Estimated by a model fitted to DFT

surrogate r²SCAN+rVV10 gives P21212 Pd7Se4(010) on I41md TaAs(001) an interfacial work of separation of 3.51 J/m2.

surrogate r²SCAN+rVV10 gives cubic CdF₂(110) on top of cubic Cu₃TaS₄(110) an interfacial work of separation of 0.78 J/m2.

surrogate r²SCAN+rVV10 gives rhombohedral NiS(112̄0) on top of tetragonal OsAl₂(001) (remark: this method failed a lab check: work of separation) an interfacial work of separation of 2.43 J/m2.

surrogate r²SCAN+rVV10 predicts that hexagonal YGa₂(101̄1) on top of orthorhombic ZrSi(001) has an interfacial work of separation of 2.06 J/m2.

surrogate r²SCAN+rVV10 predicts that hexagonal Mo₂GaC(101̄2) on top of cubic Ag(110) has an interfacial work of separation of 2.16 J/m2.

surrogate r²SCAN+rVV10 gives hexagonal Hf₅Si₃(0001) on top of orthorhombic Bi₂O₂S(021) (remark: this method failed a lab check: work of separation) an interfacial work of separation of 2.63 J/m2.

surrogate r²SCAN+rVV10 gives rhombohedral Y₂C(0001) on top of tetragonal Gd₂BiO₂(101) an interfacial work of separation of 2.19 J/m2.

surrogate r²SCAN+rVV10 gives P-3m1 Zr5Te6(11-20) on Fm-3m Rb2SnCl6(110) (remark: this method failed a lab check: work of separation) an interfacial work of separation of 1.29 J/m2.

surrogate r²SCAN+rVV10 gives hexagonal YB₂(101̄1) on top of TiSi₂(111) [Fddd] an interfacial work of separation of 2.76 J/m2.

surrogate r²SCAN+rVV10 gives cubic YPd₃(111) on top of hexagonal MoC(101̄1) an interfacial work of separation of 2.99 J/m2.

surrogate r²SCAN+rVV10 gives trigonal BaSb₂O₆(112̄0) on top of SnSe(010) [Cmcm] an interfacial work of separation of 0.59 J/m2.

surrogate r²SCAN+rVV10 gives cubic Ir(100) on top of tetragonal TaO₂(100) an interfacial work of separation of 2.74 J/m2.

surrogate r²SCAN+rVV10 gives tetragonal Nb₃Si₂(100) on top of orthorhombic Sr₂Si(100) (remark: this method failed a lab check: work of separation) an interfacial work of separation of 1.71 J/m2.

surrogate r²SCAN+rVV10 gives Au(111) on Zr-ended Zr2SnC(0001) (211 MAX structure) (remark: this method has passed no lab check, and failed one on pairs that react) an interfacial work of separation of 3.92 J/m2.

surrogate r²SCAN+rVV10 predicts that Pm-3m BaSnO3(100) on F-43m ScNiSb(110) has an interfacial work of separation of 2.47 J/m2.

surrogate r²SCAN+rVV10 gives Pm-3m YPt3(100) on I-43d Cu15Si4(100) an interfacial work of separation of 4.05 J/m2.

surrogate r²SCAN+rVV10 gives cubic HfIr₃(100) on top of rhombohedral LiCoO₂(101̄4) (remark: this method failed a lab check: work of separation) an interfacial work of separation of 3.64 J/m2.

surrogate r²SCAN+rVV10 predicts that Fm-3m Ni(111) on P4mm BaTiO3(100) (remark: this method failed a lab check: work of separation) has an interfacial work of separation of 1.56 J/m2.

surrogate r²SCAN+rVV10 gives cubic TaN(100) on top of cubic PtAs₂(100) (remark: this method failed a lab check: work of separation) an interfacial work of separation of 2.5 J/m2.

surrogate r²SCAN+rVV10 gives Fm-3m PaAs(100) on P21/c ZrO2(111) (remark: this method failed a lab check: work of separation) an interfacial work of separation of 1.52 J/m2.

surrogate r²SCAN+rVV10 predicts that orthorhombic Sc₂S₃(001) on top of trigonal Ge₂Sb₂Te₅(0001) has an interfacial work of separation of 0.4 J/m2.

surrogate r²SCAN+rVV10 gives Pna21 CdP2(110) on Pnna BiTaO4(010) an interfacial work of separation of 0.77 J/m2.

surrogate r²SCAN+rVV10 predicts that cubic GdSb(100) on top of tetragonal Pd₄S(001) has an interfacial work of separation of 2.86 J/m2.

surrogate r²SCAN+rVV10 gives hexagonal MnSb(101̄1) on top of monoclinic ZrTe₃(001) an interfacial work of separation of 0.93 J/m2.

surrogate r²SCAN+rVV10 predicts that P63/mmc Zn(0001) on P63/mmc Ti2InN(0001) has an interfacial work of separation of 3.37 J/m2.

surrogate r²SCAN+rVV10 gives tetragonal Nb₄N₅(001) on top of SiO₂(001) [P4₁2₁2] (remark: this method failed a lab check: work of separation) an interfacial work of separation of 2.58 J/m2.

surrogate r²SCAN+rVV10 predicts that Li(110) on MoO3(100) (molybdite structure) (remark: this method failed a lab check: a work of adhesion's change between two substrates) has an interfacial work of separation of 4.1 J/m2.

surrogate r²SCAN+rVV10 predicts that hexagonal PtSn(101̄1) on top of tetragonal TiAl(110) has an interfacial work of separation of 3.31 J/m2.

surrogate r²SCAN+rVV10 predicts that P4/nmm Ta2Se(001) on F-43m BAs(100) (remark: this method failed a lab check: work of separation) has an interfacial work of separation of 0.28 J/m2.

surrogate r²SCAN+rVV10 gives R-3m SrNiF6(11-20) on P212121 BeO2H2(001) an interfacial work of separation of 0.71 J/m2.

surrogate r²SCAN+rVV10 gives Cmcm ScGe2(010) on Pnma Ca2Si(001) (remark: this method failed a lab check: work of separation) an interfacial work of separation of 1.72 J/m2.

surrogate r²SCAN+rVV10 predicts that cubic LuPd(110) on top of tetragonal Bi₂O₂Se(103) (remark: this method failed a lab check: work of separation) has an interfacial work of separation of 2.19 J/m2.